Learned estimates of DFT results (not first-principles results).

## Nb2Sc3Zn8 (space group C2/m)
ML-DFT-r2SCAN results
ε_2^inter(3 eV): 13

## Ag2Zn2Se (space group P4/mbm)
ML-DFT-r2SCAN results
ε_2^inter(3 eV): 13

## SrRh3Pt (space group P2_1/m, no. 11)
ML-DFT-r2SCAN results
ε_2^inter(3 eV): 12

## Ca9Y3Ga4Cu8 (space group P6_3/mmc, no. 194)
ML-DFT-r2SCAN results
ε_2^inter(3 eV): 6.3

## Cr7InGaGe2 (space group C2)
ML-DFT-r2SCAN results
ε_2^inter(3 eV): 18

## Mo3Nb3In2 (space group Pmmm, no. 47)
ML-DFT-r2SCAN results
ε_2^inter(3 eV): 23

## Ti2SnO4 (space group P-3m1, no. 164)
ML-r2SCAN+U results
ε_2^inter(3 eV): 2.6

## SrNiN2 (space group C2/m, no. 12)
ML-r2SCAN+rVV10 results
ε_2^inter(3 eV): 4.8

## Zn4AlNi3 (space group P6_3/mmc, no. 194)
ML-DFT-r2SCAN results
ε_2^inter(3 eV): 13

## Ca8P3Te4S (space group R-3m, no. 166)
ML-r2SCAN+rVV10 results
ε_2^inter(3 eV): 2.4

## Ag2ScHf2S6 (space group P4_2/mmc, no. 131)
ML-DFT-r2SCAN results
ε_2^inter(3 eV): 6.4

## U3Al6Co2AgRu3 (space group P4/mmm, no. 123)
ML-DFT-r2SCAN results
ε_2^inter(3 eV): 15